crystal; space group; case; method; remark; result
ZrGeO4 (001) (I41/a) deposited on SrTe (100) (Fm-3m); -; -; ML-r2SCAN+rVV10 with HSE06 band edges; -; band offset VBM(film) − VBM(substrate) -3.80 eV
orthorhombic MgPd2Sb; Cmcm; (130) facet; ML-RPBE; -; DFT (RPBE) adsorption energy for H* -0.06 eV
monoclinic Ca2FePtO6; C2/m; -; ML-r2SCAN+U; -; plasma energy ħω_p 1.49 eV
orthorhombic MgPd2Au8; Immm; -; ML-DFT-r2SCAN; without LO-TO splitting; maximum zone-center phonon frequency (no LO-TO splitting) 208 1/cm